# Output of a DFT surrogate for materials that may not exist

ML-hybrid DFT (HSE06) predicts that GdCrOS (space group P4/nmm) has a predicted band gap of 0.85 eV.